Estimated by a model fitted to DFT

Task: estimate the ML-estimated HSE06 result for the B_Ga-K_i pair in wurtzite GaN (P63mc).
Answer: binding energy evaluated at the conduction band's bottom 0.34 eV

Q: What does ML-HSE06 give for interstitial Fe beside a C_i interstitial in silicon?
A: The charge-conserving binding energy for C_i(0) + Fe_i(+1) → C_i–Fe_i(+1) is 1.09 eV.

Q: What does estimated HSE06 give for I substituting for N next to a Zn atom occupying an Al site in wurtzite AlN (P63mc)?
A: The defect-pair binding energy for I_N(0) + Zn_Al(-1) → I_N–Zn_Al(-1) is 0.79 eV.

Task: estimate the ML-predicted HSE06 result for a complex of germanium in place of one indium atom and lanthanum in place of one zinc atom in crystalline InGaZnO4, with Ga and Zn ordered in rows.
Answer: association energy for Ge_In(+1) + La_Zn(+1) → Ge_In–La_Zn(+2) -0.09 eV

Q: What does ML-estimated HSE06 give for Al on Ge's site next to interstitial Ni in germanium?
A: The neutral binding energy is 0.46 eV.

Task: estimate the ML-predicted HSE06 result for the F_i-N_i complex in rutile SnO2.
Answer: energy gain upon F_i(0) + N_i(+2) → F_i–N_i(+2) 1.31 eV

Q: What does surrogate HSE06 give for a vacant Hf site beside Lu substituting for Hf in HfO2 (Pca21)?
A: The binding energy in the neutral charge state is 0.83 eV.

Task: estimate the ML-HSE06 result for a complex of substitutional platinum on the carbon sublattice and a C_i interstitial in diamond (C).
Answer: binding energy associated with Pt_C(0) + C_i(0) → Pt_C–C_i(0) 4.2 eV